All values below are estimates from a machine-learned model of what the named method would give, not calculations or measurements. Some random noise has been added.

With the estimated HSE06 functional, the pair binding energy (neutral charge states, negative if unbound) for the 1NN complex of the Mo adatom with one Cu atom adsorbed on the sheet in monolayer MoS2 works out to 0.3 eV.
For a system consisting of the Al_i defect at the interface between Ir2Si (Co2Si type) and Si(110) (remark: an idealized interface), the estimated r2SCAN best-site segregation energy is -3.0 eV.
For the neutral-pair binding energy (positive when the pair is more stable than its separate neutral parts) for one Li atom in an interstitial position and interstitial Na in adjacent positions in the Ge (Fd-3m) lattice, the estimated HSE06 value is 0.96 eV.
As for a pair of adjacent defects in HfSiO4 (I41/amd) comprising a single Zn atom replacing Si and the Ta-on-Si substitution, the pair stabilization energy (energy saved by combining two neutral defects into a neutral complex) with estimated HSE06 comes out at about 5.69 eV.
Note on Ir(111) on ruthenium diboride-type RuB2(110) with S at 10.6 atoms per nm² between them (remark: this method has passed no lab check, and failed one on pairs that react): work of separation with estimated r2SCAN+rVV10 is 1.68 J/m2.
The pairwise binding energy for a pair of adjacent defects in monolayer WS2 comprising O at a site normally held by S and a single Sb atom replacing S (remark: all defects neutral), according to estimated HSE06, is 0.2 eV.
Estimated HSE06 binding energy (drop in energy from two distant neutral defects to one neutral pair) for P occupying one W site and the V_W defect side by side in bulk 2H-WS2: 1.02 eV.
For the segregation energy (best interface site versus semiconductor bulk, negative values favour pile-up) for the Zn/Si(110) heterointerface hosting interstitial Ti (remark: an idealized interface), the estimated r2SCAN value is -1.5 eV.
Question: For the Ta interstitial at the buried interface of Ru-covered Ge(001) (remark: an idealized interface), what is the segregation energy in estimated r2SCAN? Answer: -2.9 eV.
[estimated r2SCAN] The interfacial dopant segregation energy for Bi on the Ge sublattice sitting between the Hf (hcp) film and the Ge(110) surface (remark: an idealized interface) is about -1.1 eV.
The estimated HSE06 neutral-pair binding energy (positive when the pair is more stable than its separate neutral parts) for one Fe atom in an interstitial position next to the C-on-Be substitution in wurtzite BeO is 2.4 eV.
In this work, the neutral-pair binding energy for O on the Ge sublattice paired with substitutional In on the Ge site at nearest-neighbour distance in SiGe at the estimated HSE06 level is about 0.9 eV.
Entry for wurtzite GaN with the Pd-on-Ga substitution sitting right next to a single As atom replacing N (remark: all defects neutral): estimated HSE06 pairwise binding energy = 1.83 eV.
In the estimated HSE06 description of one Br atom in place of a host S atom in the first coordination shell of Ru substituting for Zn in ZnS (F-43m), the pair binding strength (energy by which the neutral pair lies below its separate neutral constituents) is 0.8 eV.
Note on the nearest-neighbour configuration of a single Y atom replacing Si and Be at a site normally held by Ge in SiGe, ordered as zinc blende (the real alloy is random): pair binding energy (energy of the isolated neutral defects minus that of the neutral pair) with estimated HSE06 is 1.9 eV.
The entry for the Sr(111)/N-ended Ta2N(-12-11) (ε-Fe2N structure) stack with 3.9e14 Zr atoms per square centimetre between the layers (remark: this method has passed no lab check, and failed one on pairs that react) records the estimated r2SCAN+rVV10 work of separation as 1.7 J/m2.
If you need the dopant segregation energy (best interface site relative to the semiconductor interior, negative if the interface is preferred) for a single Pt interstitial at the plane of contact between Zn and Si(001) (remark: an idealized interface), estimated r2SCAN gives about -2.0 eV.
For a film of Rh(111) on MgF2(101) (rutile structure) with a sheet density of 9.8e14 F atoms per cm² at the interface (remark: not checked against measurements), the relaxed work of adhesion at the estimated r2SCAN level of theory is 0.44 J/m².
